These calculated values have been blurred a little, so none is exact.

Applied to a crystalline Ta<sub>3</sub>ZrN<sub>4</sub> gate electrode on a-ZrO<sub>2</sub>, with 4.5 O/nm² at the interface (remark: a learned potential made the glass), approximate r²SCAN gives the unrelaxed work of separation as 5.03 J/m².
With the approximate r²SCAN functional, the unrelaxed work of separation for a largely disordered Ca<sub>3</sub>W gate electrode on a-ZrO<sub>2</sub>, with 7 O/nm² at the interface (remark: a learned potential made the glass) works out to about 3.4 J/m².
In the approximate r²SCAN description of an IrV gate electrode on a-Al<sub>2</sub>O<sub>3</sub> (remark: a learned potential made the glass), the unrelaxed work of separation is about 2.6 J/m².
If you need the unrelaxed work of separation for PtTe<sub>2</sub>/ML PbI<sub>2</sub>, approximate r2SCAN+rVV10 gives 0.26 J/m².
For a system consisting of Nb(100)/ML MoSe<sub>2</sub> (remark: the sheet didn't stay whole), the approximate r2SCAN+rVV10 unrelaxed work of separation is about 3.6 J/m².
The unrelaxed work of separation for Y(10-10)/ML ZrS<sub>2</sub>, according to approximate r2SCAN+rVV10, is about 3.08 J/m².
The short answer is that the approximate r2SCAN+rVV10 unrelaxed work of separation for NiAl(110)/ML WSi<sub>2</sub>N<sub>4</sub> is 0.4 J/m².
As for Mo(111)/ML SnO, the unrelaxed work of separation with approximate r2SCAN+rVV10 comes out at about 1.4 J/m².
Here the unrelaxed work of separation for monolayer WSi2N4 on Cu(100) is given by approximate r2SCAN+rVV10 as about 0.22 J/m².
In this work, the unrelaxed work of separation for a Ti<sub>3</sub>Tl gate electrode on a-SiO<sub>2</sub> (remark: a learned potential made the glass) at the approximate r²SCAN level is about 1.25 J/m².
Within the approximate r2SCAN+rVV10 approximation, the unrelaxed work of separation for CoSi<sub>2</sub>(111)/ML InSe takes the value about 0.5 J/m².
With exchange and correlation described by approximate r²SCAN, the unrelaxed work of separation for a crystalline AgTa gate electrode on a-Al<sub>2</sub>O<sub>3</sub>, with 4.5 O/nm² at the interface (remark: a learned potential made the glass) is about 2.00 J/m².
Property: unrelaxed work of separation; system: a crystalline PdW gate electrode on a-ZrO<sub>2</sub>, with 2 O/nm² at the interface (remark: a learned potential made the glass); approximate r²SCAN value: 2.86 J/m².
Approximate r2SCAN+rVV10 | Au(100)/ML WSi<sub>2</sub>N<sub>4</sub> | unrelaxed work of separation | about 0.5 J/m²
Approximate r2SCAN+rVV10 | Zn(10-10)/ML WSe<sub>2</sub> | unrelaxed work of separation | 0.42 J/m²
The table lists the approximate r²SCAN unrelaxed work of separation for a crystalline Zr<sub>3</sub>AlC<sub>4</sub> gate electrode on a-HfO<sub>2</sub> (remark: a learned potential made the glass) as about 2.69 J/m².
What does approximate r²SCAN give for the unrelaxed work of separation of a crystalline Os<sub>3</sub>Zr gate electrode on a-ZrO<sub>2</sub>, with 4.5 O/nm² at the interface (remark: a learned potential made the glass)? 4.3 J/m².
The approximate r2SCAN+rVV10 number for the unrelaxed work of separation of TiS<sub>2</sub>/ML phosphorene is about 0.50 J/m².
